Estimates for ideal, clean interfaces

formula  method  W_sep [J m-2]
Fd3̄m ScNi₂(110) covered by Fm3̄m Pb(110)  ML-predicted r2SCAN+rVV10  2.33